Rough figures, taken from calculations and perturbed at random.

The approximate r2SCAN meta-GGA functional places the ΔEm for migration in the (0 0 1) plane for diffusion of interstitial chromium in hexagonal La₂O₃ (q = +3, unpaired electrons: 3) (remark: The lowest form's or the saddle's largest moves, in the smaller cell and then in HSE06, add up to over 0.8 Å, so HSE06's value is less sure) at about 1.07 eV.
The approximate r2SCAN meta-GGA prediction for the E_mig along [0 0 1] of diffusion of interstitial magnesium in α-quartz SiO₂ (q = +2) is about 0.5 eV.
Turning to diffusion of interstitial germanium in bixbyite Y₂O₃ (q = 0), the approximate r2SCAN meta-GGA E_mig for 3D diffusion amounts to about 1.0 eV.
With exchange and correlation described by approximate HSE06 hybrid DFT, the E_mig for 3D diffusion for diffusion of interstitial silver in monoclinic ZrO₂ (q = +1) is 2.09 eV.
Approximate HSE06 hybrid DFT predicts the E_mig for 3D diffusion for Au migration by the interstitial mechanism in Cu2O (Pn-3m, cuprite, charge -1) (remark: The lowest form's or the saddle's largest moves, in the smaller cell and then in HSE06, add up to over 0.8 Å, so HSE06's value is less sure) to be 0.61 eV.
In this work, the E_mig for 3D diffusion for diffusion of interstitial ruthenium in tetragonal TiSrO₃ (q = +4, unpaired electrons: 2) (remark: The search reached its limit of time before it had tried every likely hop, so a lower path is likelier than usual; The test that the top is a first-order saddle didn't settle) at the approximate HSE06 hybrid DFT level is 0.84 eV.
The E_mig along [1 0 1] for diffusion of interstitial arsenic in monoclinic HfO₂ (q = +3), according to approximate r2SCAN meta-GGA, is about 3.2 eV.
Modelling diffusion of interstitial boron in orthorhombic YF₃ (q = +3) with approximate HSE06 hybrid DFT, one finds that the E_mig along [0 1 0] is about 1.34 eV.
Next is N migration by the interstitial mechanism in Al2O3 (R-3c, corundum, charge +3) (remark: r2SCAN's barrier changed by +0.36 eV from the smaller supercell to the larger, so it may not be converged in the cell's size), where approximate r2SCAN meta-GGA puts the E_mig for 3D diffusion at 2.7 eV.
If you need the E_mig along [1 0 1] for diffusion of interstitial tungsten in monoclinic HfO₂ (q = +2) (remark: The program warned of excitonic_instability at the lowest form or on the highest hop, so an electronic state may not be the lowest; At the highest saddle the closed shell isn't the lowest electronic state; If the spin changes on the way, to 2 unpaired electrons, the barrier in r2SCAN could be as low as 2.65 eV; If the spin changes on the way, to 2 unpaired electrons, the barrier in HSE06 could be as low as 2.78 eV), approximate r2SCAN meta-GGA gives about 3.3 eV.
Method: approximate HSE06 hybrid DFT; property: E_mig for 3D diffusion; structure: Zr migration by the interstitial mechanism in Si (Fd-3m, diamond-cubic, charge 0, unpaired electrons: 2) (remark: At the lowest form or the saddle a carrier is only weakly bound, and spreads over much of the supercell); value: about 2.59 eV.
